Estimated by a model fitted to DFT

According to ML-estimated HSE06, an aluminum–carbon defect pair (Al_Sn–C_Sn) in rutile tin(IV) oxide has a complex binding energy (Al_Sn′ + C_Sn^× -> (Al_Sn–C_Sn)′, positive means attraction) of 0.3 eV.
At the ML-HSE06 level, a sulfur–tungsten defect pair (S_O–W_Si) in sinoite (disilicon dinitride oxide) shows a complex binding energy (S_O^× + W_Si^• -> (S_O–W_Si)^•, positive means attraction) of 0.79 eV.
At the ML-estimated HSE06 level, Ga on W's site next to a vacancy of W in 2H-WSe2 (P63/mmc) shows a complex binding energy (Ga_W′ + V_W′ -> (Ga_W–V_W)′′, positive means attraction) of 0.7 eV.
At the ML-predicted HSE06 level, a titanium–lithium defect pair (Ti_Al–Li_i) in alpha-aluminium oxide shows a complex binding energy (Ti_Al^× + Li_i^• -> (Ti_Al–Li_i)^•, positive means attraction) of 0.11 eV.
At the estimated r²SCAN level, diffusion of interstitial molybdenum in gallium mononitride (GaN) (net charge 0) shows a migration barrier of 1.78 eV.
According to ML-r²SCAN, migration of the N_O–V_O pair in hafnium dioxide (HfO2) (Pca21) (polar orthorhombic, net charge 0) has a migration barrier of 2.08 eV.
At the ML-estimated HSE06 level, an antimony–silicon defect pair (Sb_In–Si_In) in indium gallium zinc oxide (InGaZnO4) (P2/m) (atomically ordered alloy) shows a complex binding energy (Sb_In^•• + Si_In^• -> (Sb_In–Si_In)^•••, positive means attraction) of -0.39 eV.
At the ML-estimated HSE06 level, a boron–cobalt defect pair (B_Sc–Co_i) in C-type scandium(III) oxide shows a complex binding energy (B_Sc′ + Co_i^× -> (B_Sc–Co_i)′, positive means attraction) of 1.91 eV.
According to surrogate r²SCAN, diffusion of interstitial sodium in zirconium oxide (ZrO2) (P42/nmc) (tetragonal, singly positive) has a migration barrier of 2.03 eV.
According to estimated HSE06, an arsenic–gallium defect pair (As_N–Ga_Al) in aluminium nitride (AlN) (remark: shallow levels aren't counted) has a (+/2+) level relative to the valence band maximum of 0.72 eV.
At the estimated HSE06 level, a tin–tantalum defect pair (Sn_Ga–Ta_Ga) in gallium monoarsenide (GaAs) shows a complex binding energy (neutral defects, positive means attraction) of 0.09 eV.
According to ML-estimated HSE06, a boron–germanium defect pair (B_Hf–Ge_Zr) in hafnium zirconate (HfZrO4) (Pc) (atomically ordered alloy) (remark: shallow levels aren't counted) has a (5-/4-) level relative to the valence band maximum of 5.54 eV.
At the estimated HSE06 level, Ag on Ga's site next to interstitial O in beta-Ga2O3 (C2/m) shows a complex binding energy (neutral defects, positive means attraction) of 1.18 eV.
According to ML-predicted r²SCAN, diffusion of interstitial carbon in zirconium(IV) silicate (ZrSiO4) (I41/amd) (zircon-type, net charge 0) has a migration barrier of 1.74 eV.
At the ML-predicted HSE06 level, a carbon-on-molybdenum substitution paired with vanadium at an interstitial site in 2H-molybdenum(IV) sulfide (remark: shallow levels aren't counted) shows a (-/0) level relative to the valence band maximum of 1.23 eV.
At the estimated HSE06 level, a carbon–zinc defect pair (C_In–Zn_In) in indium monophosphide (InP) shows a complex binding energy (Fermi energy at the conduction band edge, positive means attraction) of 0.28 eV.